Cs4Pd3F10 [P-1], at 300 K
functional: ML-r2SCAN+U
lattice thermal conductivity (c): 0.50 W/(m K)

KPr(TeO4)2 [P-31m], temperature: 300 K
functional: ML-r2SCAN
lattice thermal conductivity (c): 1.38 W/(m K)

Mg6Ni3Fe2O12 [C2/m], at 300 K
functional: ML-r2SCAN+U
lattice thermal conductivity (c): 15.5 W/(m K)

MgCdSe2 [P3m1], at 300 K
functional: ML-r2SCAN+rVV10
lattice thermal conductivity (c): 6.3 W/(m K)

Ti2O3(SO4) [P2/c], temperature: 300 K
functional: ML-r2SCAN
lattice thermal conductivity (c): 2.81 W/(m K)

LiYP2O7 [P21], temperature: 300 K
functional: ML-r2SCAN
lattice thermal conductivity (c): 2.11 W/(m K)

In4Sn3S12 [P1], temperature: 300 K
functional: ML-r2SCAN
lattice thermal conductivity (c): 0.93 W/(m K)

PdTeO4 [C2/c], temperature: 300 K
functional: ML-r2SCAN
lattice thermal conductivity (c): 14.1 W/(m K)

SnSrMnS3 [Pnma], temperature: 300 K
functional: ML-r2SCAN+rVV10
lattice thermal conductivity (c): 0.95 W/(m K)

TcBr3 [C2/m], temperature: 300 K
functional: ML-r2SCAN+rVV10
lattice thermal conductivity (c): 1.01 W/(m K)

Sr2TiO4 [P21/c], at 300 K
functional: ML-r2SCAN
lattice thermal conductivity (c): 1.86 W/(m K)

CaMgPO3N [Pnma], temperature: 300 K
functional: ML-r2SCAN
lattice thermal conductivity (c): 3.53 W/(m K)

K2NiF4-type La2NiO4, temperature: 300 K
functional: ML-r2SCAN+U
lattice thermal conductivity (c): 3.28 W/(m K)

MgSeO4 [Pnma], temperature: 300 K
functional: ML-r2SCAN
lattice thermal conductivity (c): 2.97 W/(m K)

CaPdTe [P63/mmc], temperature: 300 K
functional: ML-r2SCAN
lattice thermal conductivity (c): 0.72 W/(m K)

HgBe4I10 [I-4], temperature: 300 K
functional: ML-r2SCAN+rVV10
lattice thermal conductivity (c): 0.344 W/(m K)

Cu4AgGe4Au7S16 [P-1], temperature: 300 K
functional: ML-r2SCAN
lattice thermal conductivity (c): 0.75 W/(m K)

HgCdS2 [I-42d], at 300 K
functional: ML-r2SCAN+rVV10
lattice thermal conductivity (c): 0.68 W/(m K)

ScBi2O4Br [P4/mmm], temperature: 300 K
functional: ML-r2SCAN
lattice thermal conductivity (c): 1.49 W/(m K)

MgZnTe2 [Cm], temperature: 300 K
functional: ML-r2SCAN+rVV10
lattice thermal conductivity (c): 9.0 W/(m K)

Li4PS3 [I4/mmm], temperature: 300 K
functional: ML-r2SCAN
lattice thermal conductivity (c): 2.21 W/(m K)

RbNbO3 [P21/c], temperature: 300 K
functional: ML-r2SCAN
lattice thermal conductivity (c): 1.16 W/(m K)

CsCrS2 [P21/c], at 300 K
functional: ML-r2SCAN
lattice thermal conductivity (c): 2.01 W/(m K)

NiRuSbO6 [P-31c], temperature: 300 K
functional: ML-r2SCAN+U
lattice thermal conductivity (c): 7.5 W/(m K)